Wherever a method is named below, the value is a machine-learned estimate of what it would give, not a calculation or measurement. Some random noise has been added.

The ML-predicted r2SCAN value of the segregation energy (minimum dopant energy over interface sites minus its energy within the semiconductor) for Sn at a site normally held by Ge at the buried interface of VIr3-covered germanium(100) (remark: an idealized interface) is -0.71 eV.
The predicted minimum segregation energy (interface minus semiconductor interior, at the most favourable site) for the Au interstitial at the Sr5Ge3/SiGe(100) interface (remark: an idealized interface), using ML-predicted r2SCAN, is about -3.5 eV.
The ML-predicted r2SCAN data give the energy of segregation (dopant at the optimal interface site minus dopant in the semiconductor) for the TiPt8/silicon(110) heterointerface hosting Se on a host lattice site (remark: an idealized interface) as -2.1 eV.
For an interstitial Ti atom at the interface of PtSn2 on silicon(100) (remark: an idealized interface), the ML-predicted r2SCAN interfacial dopant segregation energy is about -1.3 eV.
The ML-predicted r2SCAN functional places the segregation energy (final minus initial energy as the dopant leaves the semiconductor interior for the best interface site) for Cu at an interstitial site at the buried interface of vanadium disilicide-covered germanium(111) (remark: an idealized interface) at -1.4 eV.
Density functional theory with ML-predicted r2SCAN puts the segregation energy (negative when the best interface site is more stable than a site inside the semiconductor) for dinickel silicide (Co2Si type) on germanium(100) with an extra Cu atom between lattice sites at the interface (remark: an idealized interface) at -1.6 eV.
